Machine-learning estimates for known or invented materials (not first-principles results):

At the ML-r²SCAN+rVV10 level, monoclinic Br7SeTa3 [Cm] shows a m_h* of 7 m_e. According to ML-r²SCAN+rVV10, TlBiTeSe [R-3m] has a m_h* of 0.25 m_e. At the ML-r²SCAN level, orthorhombic F5KSi [Imm2] shows a m_h* of 12 m_e. According to ML-r²SCAN+U, CaMn3Si4S12 [Cccm] has a m_h* of 5 m_e. According to ML-r²SCAN+rVV10, rhombohedral ClHOPu [R3m] has a m_h* of 18 m_e. At the ML-r²SCAN+rVV10 level, K4La3YS8 [R-3m] shows a m_h* of 1.5 m_e. According to ML-r²SCAN, cubic Li4O11Ti2V2 [I2_13] has a m_h* of 6 m_e. At the ML-r²SCAN+rVV10 level, orthorhombic Cl9NbS [Ima2] shows a m_h* of 7 m_e.